Learned estimates of DFT results for possibly hypothetical materials (not simulated directly)

With ML-r²SCAN+rVV10, we obtain for non-crystalline SiCN (atomic ratio Si:C:N = 11:87:2, density 3.176 g/cm³) (remark: a learned potential made the glass; the potential biases the coordination) an average CN of 3.8. Calculations on Ca₄SiBr₄ in C2/m, No. 12 with ML-r²SCAN+rVV10 shifted to the HSE06 gap yield a Δn (long-wavelength limit) of 0.160. With ML-HSE, we obtain for BiRbO₂ in Fd-3m, No. 227 an optical anisotropy Δn of 0.005. Calculations on LaPO₄ in I4₁/a, No. 88 with ML-r²SCAN yield a valence-band density-of-states effective mass of 7.8 m0. Calculations on ScZnAgO₃ in Cm, No. 8 with ML-r²SCAN and r²SCAN+rVV10 yield an electronic polarizability of 10.1 Å³ per formula unit. Calculations on Ga₂RhTi₃ in P4/mmm, No. 123 with ML-r²SCAN yield a lightness (L*) of 77.7. Calculations on Ir₁₅Ni₄Sc₇Hf₇ in I4/mmm, No. 139 with ML-r²SCAN yield an interband contribution to ε_2 at 1 eV of 40.8. With ML-r²SCAN, we obtain for Cs2YAuBi2 in Ibam (at 300 K) a phonon frequency at which cumulative κ_lat reaches 90% of the total of 71.9 cm⁻¹.